A fitted model's guesses for materials that may not exist

At the ML-r²SCAN+rVV10 level, Pa-3 PtP2(110) on P-3m1 BaMg2As2(0001) (remark: this method failed a lab check) shows a work of separation of 1.24 J/m².
According to ML-r²SCAN+U, Gd4Y3Sc9O24 (space group P32) has a mean electron mass of 5.1 electron masses.
At the ML-r²SCAN+rVV10 level, amorphous Si38B32Ca30 oxynitride with 19% N (remark: a learned potential made the glass) shows a Young's modulus of 72 GPa.
At the ML-r²SCAN level, the neutral Bi vacancy (VBi) in Ir4Cu3Bi2 (space group P-3m1) (Bi-rich) shows a defect formation energy of 1.21 eV.